Approximate values: calculated results with some random noise added.

The Schottky barrier height for electrons that approximate r2SCAN with HSE06 band edges assigns to Hf2Pd on GaAs(001) (remark: this method failed its lab check) is 0.72 eV.
For the Schottky barrier height for electrons of the CsCl-type SmRh (100)/orthorhombic TiP2S6 (110) interface (remark: this method failed a lab check: a barrier's change between two metals on one substrate; 4f levels left out), approximate r2SCAN+rVV10 with HSE06 band edges yields 0.38 eV.
[approximate r2SCAN with HSE06 band edges] The Schottky barrier height for electrons for Zr3Si2/Si (001), with interfacial Pt (remark: this method failed its lab check) is 0.50 eV.
Approximate r2SCAN+rVV10 with HSE06 band edges Schottky barrier height for electrons for the orthorhombic perovskite-type LaInO3 (010)/Zr (0001) interface (remark: the interface didn't stay intact): about 0.7 eV.
[approximate r2SCAN+rVV10 with HSE06 band edges] The Schottky barrier height for electrons for the sinoite-type Si2N2O (110)/Fe (110) interface is about 3.24 eV.
Going by approximate r2SCAN with hybrid band edges, the conduction-edge offset (insulator relative to the semiconductor) for a-Nb0.7Mg0.3O2.05/1L MoS2 (remark: a learned potential made the glass; this method failed its lab check) should be about 1.3 eV.
If approximate r2SCAN+rVV10 with HSE06 band edges is used for the anti-ThCr2Si2-type Gd2BiO2 (001)/tetragonal Cu2HgSiTe4 (001) interface (remark: this method failed a lab check: a barrier's change between two metals on one substrate; 4f levels left out), the resulting Schottky barrier height for electrons is 0.1 eV.
Property: Schottky barrier height for electrons; system: the M′-fergusonite-type YTaO4 (−111)/In (101) interface; approximate r2SCAN+rVV10 with HSE06 band edges value: 1.41 eV.
We report the approximate r2SCAN+rVV10 with HSE06 band edges Schottky barrier height for electrons for 1L antimonene contacted by Ni (111) (remark: this method failed a lab check: a barrier's change between two contacts, against spectra) as about 0.99 eV.
The approximate r2SCAN with HSE06 band edges value of the Schottky barrier height for electrons for ScRu/In2AsP (001) (remark: this method failed its lab check) is -0.4 eV.
What does approximate r2SCAN+rVV10 with HSE06 band edges give for the Schottky barrier height for electrons of monolayer PtS2 on PdBi2 (remark: this method failed a lab check: a barrier's change between two contacts, against spectra)? 0.34 eV.
Turning to monolayer SnSe2 on W(100) (remark: the sheet didn't stay whole; this method failed a lab check: a barrier's change between two contacts, against spectra), the approximate r2SCAN+rVV10 with HSE06 band edges Schottky barrier height for electrons amounts to 0.4 eV.
With approximate r2SCAN with hybrid band edges, the conduction-edge offset (insulator relative to the semiconductor) for a-La2O3/SiGe (remark: a learned potential made the glass; this method failed its lab check) is 2.0 eV.
Our approximate r2SCAN with HSE06 band edges estimate of the Schottky barrier height for electrons for PtIn2/GaN (000-1) (remark: this method failed its lab check) is 1.6 eV.
With the approximate r2SCAN with HSE06 band edges functional, the Schottky barrier height for electrons for Ti3Pd5/3C-SiC (001) (remark: this method failed its lab check) works out to -0.07 eV.
Going by approximate r2SCAN+rVV10 with HSE06 band edges, the Schottky barrier height for electrons for the fluorite-type ThO2 (111)/Sb (0001) interface should be 3.5 eV.
